Estimates, from a fitted model

Each compound, then its ML-estimated electron work function [eV]
BeAlSbCl8: 5.49
Ge2Te: 4.55
Ta0.05V0.95: 4.21
LiTbSi: 2.73
Sc0.49Ti0.51H8N2F5: 4.99
La0.1Al1.9Te3: 4.79
AsTe2 (P-3m1): 5.05
DyGa6: 4.02